Surrogate-model predictions

* BaNb4O6(001) (P4/mmm)/VTc(110) (Pm-3m) interface: ML-estimated r2SCAN+rVV10 work of separation 1.97 J/m²
* Cmcm ScGe(001) on P63/mmc Zr(10-11): ML-estimated r2SCAN+rVV10 work of separation 2.73 J/m²
* P63/mmc Mg(10-10) on Pm-3n Nb3Te(100): ML-estimated r2SCAN+rVV10 work of separation 2.27 J/m²
* BaMoO3(110) (Pm-3m)/TiIr3(110) (Pm-3m) interface: ML-estimated r2SCAN+rVV10 work of separation 2.95 J/m²
* BaSe3(001) (P-42_1m)/BaS(100) (Fm-3m) interface: ML-estimated r2SCAN+rVV10 work of separation 0.37 J/m²
* Ru2Si(100) (Pnma)/Nb3Sn(110) (Pm-3n) interface: ML-estimated r2SCAN+rVV10 work of separation 5.86 J/m²
* Al(001) on a Pt-terminated delafossite-type PtCoO2(0001) substrate: ML-estimated r2SCAN+rVV10 (remark: this method has passed no lab check, and failed one on pairs that react) work of separation 5.99 J/m²
* Ti2GaN(0001) (P6_3/mmc)/In(110) (I4/mmm) interface: ML-estimated r2SCAN+rVV10 work of separation 3.03 J/m²
* Hf(10-10) (P6_3/mmc)/C(100) (Fd-3m) interface: ML-estimated r2SCAN+rVV10 (remark: this method failed a lab check: work of separation) work of separation 5.06 J/m²
* LaCuO3(10-14) (R-3c)/MgF2(100) (P4_2/mnm) interface: ML-estimated r2SCAN+rVV10 (remark: this method failed a lab check: work of separation) work of separation 1.22 J/m²
* In(101) (I4/mmm)/KMgF3(100) (Pm-3m) interface: ML-estimated r2SCAN+rVV10 (remark: this method failed a lab check: work of separation) work of separation 0.25 J/m²
* HfSi2(010) (Cmcm)/ZnSiAs2(100) (I-42d) interface: ML-estimated r2SCAN+rVV10 (remark: this method failed a lab check: work of separation) work of separation 1.75 J/m²
* TbMg(111) (Pm-3m)/In6WO12(0001) (R-3) interface: ML-estimated r2SCAN+rVV10 (remark: this method failed a lab check: work of separation) work of separation 2.96 J/m²
* RbLaS2(10-11) (R-3m)/CaMg2As2(0001) (P-3m1) interface: ML-estimated r2SCAN+rVV10 work of separation 0.51 J/m²
* P6/mmm SrAg5(0001) on Im-3m Na(110): ML-estimated r2SCAN+rVV10 work of separation 1.15 J/m²
* CaMg2N2(0001) (P-3m1)/Ba2ZnN2(001) (I4/mmm) interface: ML-estimated r2SCAN+rVV10 work of separation 0.8 J/m²
* TaN(10-10) (P-6m2)/MgGeP2(101) (I-42d) interface: ML-estimated r2SCAN+rVV10 (remark: this method failed a lab check: work of separation) work of separation 1.05 J/m²
* Pm-3m LaPd3(111) on Im-3m Na(100): ML-estimated r2SCAN+rVV10 work of separation 1.18 J/m²
* V8N(100) (P4_2/mnm)/Zr3Al3C5(0001) (P6_3/mmc) interface: ML-estimated r2SCAN+rVV10 work of separation 3.56 J/m²
* MoP(0001) (P-6m2)/Ta2Si(211) (I4/mcm) interface: ML-estimated r2SCAN+rVV10 work of separation 5.01 J/m²
* AgYTe2(101) (P-42_1m)/GeS(100) (Pnma) interface: ML-estimated r2SCAN+rVV10 work of separation 0.34 J/m²
* CoGa(111) (Pm-3m)/YbIn(111) (Pm-3m) interface: ML-estimated r2SCAN+rVV10 work of separation 2.96 J/m²
* Mo(110) (Im-3m)/Bi2Al4O9(001) (Pbam) interface: ML-estimated r2SCAN+rVV10 (remark: this method failed a lab check: work of separation) work of separation 1.71 J/m²
* AuSn(10-11) (P6_3/mmc)/HfO2(101) (P4_2/nmc) interface: ML-estimated r2SCAN+rVV10 (remark: this method failed a lab check: work of separation) work of separation 0.71 J/m²